Predictions of a model fitted to DFT (not calculations).

At the ML-DFT-HSE06 level, Tl3TaO4 in P1, triclinic shows a predicted band-gap energy of 3.11 eV.